A fitted model's guesses for known or invented materials (not simulated directly)

| crystal | case | functional | ΔH$_{sol}$ (elemental solute reference) [eV] |
|---|---|---|---|
| face-centered cubic Ni | isolated Bi solute atom | ML-r²SCAN | 1.8 |
| bcc Cr | isolated Ti solute atom | ML-r²SCAN | 0.4 |